# Values estimated by a neural network for known or invented materials (not calculations)

compound & space group & system & method & surface energy γ [J/m^2] \\
\hline
Rb$_5$SbSe$_8$W(010) slab & C2, monoclinic & - & ML-r2SCAN+rVV10 & 0.24 \\
MgHgSn2P4 & I-4 & (101) surface & ML-r2SCAN & 0.72 \\
AlBr$_3$Cl$_6$(301) slab & C2/c, monoclinic & - & ML-r2SCAN+rVV10 & 0.14 \\
MoReSe3Cl & P-1 & (012) surface & ML-r2SCAN+rVV10 & 0.58 \\
Co$_5$NiPt$_4$(112) slab & Pmmm, orthorhombic & - & ML-r2SCAN & 1.97 \\
Au$_4$C$_9$Hf$_3$Ti$_6$V$_8$(100) slab & C2/m, monoclinic & - & ML-r2SCAN & 1.98 \\
AlBa$_2$S$_5$Sn(130) slab & Cmc2$_1$, orthorhombic & - & ML-r2SCAN+rVV10 & 0.48 \\
Au$_3$Hf$_2$NaO$_6$(31$\bar{2}$) slab & C2/m, monoclinic & - & ML-r2SCAN & 0.84 \\
Al$_5$Cl$_2$HfNb$_{18}$Zn$_{10}$(101) slab & Immm, orthorhombic & - & ML-r2SCAN & 1.70 \\
In$_4$Ir$_3$Pt$_6$Sc$_6$Sn$_2$(11$\bar{2}$0) slab & R3m, rhombohedral & - & ML-r2SCAN & 1.48 \\
BaO (baria) & P6$_3$mc, hexagonal & (10$\bar{1}$0) facet & ML-r2SCAN & 0.45 \\
NbSbO5 & P-1 & (1-10) surface & ML-r2SCAN & 1.04 \\